Estimates, from a fitted model

# ML-estimated hardness [GPa]; ML-estimated volume per atom V₀ [Å³]
Zn13Ir is 3.27 14.7
Cd0.95Zn0.05Se is 0.88 28
Ni3MoO6 is 7.7 10.4
Te3O8 is 8.0 13.2
NbAlMo2C2 is 5.4 12.4
TiYbTa is 2.41 22
Mn4SiGaPt is 6.7 13.9
Cr0.1Pt0.9 is 1.54 14.8